These notes report only estimates from a machine-learned model of what the named methods would give, not calculations or measurements. Some random noise has been added.

Within surrogate r2SCAN+rVV10, the relaxed separation work (lower of the values for leaving the impurity on the film or on the substrate) for the Au(111)/rutile-type RuO2(101) interface after the addition of 6.2e14 atoms/cm² of Cl (remark: this method has passed no lab check, and failed one on pairs that react) comes to 1.0 J/m².
Surrogate r2SCAN | the Pt(111)/β-YF3-type YF3(010) interface after the addition of O at a coverage of 3/4 ML (remark: not checked against measurements) | relaxed interfacial work of separation | 0.0 J/m2
As for Ru(0001)/fluorite-type CaF2(111) with an amount of H equivalent to 0.92 ML between film and substrate (remark: this method failed a lab check: a work of adhesion's change between two substrates), the relaxed separation work with surrogate r2SCAN+rVV10 comes out at 0.5 J/m2.
Applied to the Nb(110)/TiAl-ended Ti3AlN(111) (antiperovskite structure) junction incorporating H at 0.29 monolayer coverage (remark: not checked against measurements), surrogate r2SCAN gives the interfacial work of separation as 3.66 J/m2.
Property: interfacial work of separation; system: TaN(110) (rock salt structure) coated with In(101), with Cr at 3.7 atoms per nm² at the boundary (remark: not checked against measurements); surrogate r2SCAN value: 2.3 J/m2.
Surrogate r2SCAN puts the work of separation (relaxed, with the impurity staying on whichever surface gives the lower energy) for B-ended aluminium diboride-type HfB2(0001) coated with Sb(0001), with N at 1.43 monolayer coverage at the boundary (remark: not checked against measurements) at 0.41 J/m².
Turning to the Cr(110)/LaOBr(001) (matlockite structure) junction incorporating 4.9 Si atoms per square nanometre (remark: not checked against measurements), the surrogate r2SCAN work of adhesion (energy per area to part the interface into relaxed surfaces, leaving the impurity where the energy is lower) amounts to 0.0 J/m2.
Within the surrogate r2SCAN approximation, the relaxed separation work (lower of the values for leaving the impurity on the film or on the substrate) for a film of Pd(111) on olivine-type BeAl2O4(100) with C at 0.82 monolayer coverage at the interface (remark: not checked against measurements) takes the value 0.43 J/m2.
The surrogate r2SCAN+rVV10 number for the relaxed work of separation of an interface holding H at 3.2 atoms per nm² between Ni(001) and Ta-ended ε-TaN-type TaN(0001) (remark: this method has passed no lab check, and failed one on pairs that react) is 4.83 J/m2.
For a system consisting of an overlayer of Co(0001) on rhombohedral oxyfluoride-type YOF(0001) with 1.1e15 F atoms per square centimetre at the buried interface (remark: this method failed a lab check: a work of adhesion's change between two substrates), the surrogate r2SCAN+rVV10 relaxed separation work (lower of the values for leaving the impurity on the film or on the substrate) is 0.5 J/m2.
The surrogate r2SCAN functional places the relaxed separation work (lower of the values for leaving the impurity on the film or on the substrate) for a film of CuAu(101) on C54-type TiSi2(111) with 8.9 atoms/nm² of N at the interface (remark: not checked against measurements) at 1.5 J/m².
